Properties predicted by machine learning for real and hypothetical materials (not first-principles results).

formula; symmetry; case; functional; formation energy [eV]
ZrSn2O6; C2/c; neutral O vacancy, O-rich; ML-r2SCAN; 3.37
Ge3Pt2In2; Pbcm; neutral vacancy on the indium sublattice (V(In)), In-rich growth conditions; ML-r2SCAN; 1.17
K2GeVO6; P-1; neutral O vacancy, O-rich; ML-HSE06; 0.18
IrWSe5; P-3m1; neutral vacancy on the selenium sublattice (V(Se)), Se-rich growth conditions; ML-r2SCAN; 1.62
LiHfPtAl; P63mc; neutral vacancy on the lithium sublattice (V(Li)), Li-rich growth conditions; ML-r2SCAN; 1.11
LiHgAsO4; Pnma; neutral Hg vacancy, Hg-rich; ML-r2SCAN; 3.63
RbSi3BP4; P21/m; neutral vacancy on the rubidium sublattice (V(Rb)), Rb-rich growth conditions; ML-r2SCAN; 2.86
CaHfO; P4/nmm; neutral vacancy on the oxygen sublattice (V(O)), O-rich growth conditions; ML-PBEsol; 6.56
Mg2AgGa; F-43m; neutral vacancy on the gallium sublattice (V(Ga)), Ga-rich growth conditions; ML-r2SCAN; 0.19
Zr2BC; P63/mmc; neutral vacancy on the boron sublattice (V(B)), B-rich growth conditions; ML-r2SCAN; 1.04
La2Ag4Al5; Fmmm; neutral Al vacancy, Al-rich; ML-r2SCAN; 1.15
Hg2InGa2AlS8; C2; neutral vacancy on the sulfur sublattice (V(S)), S-rich growth conditions; ML-r2SCAN; 1.80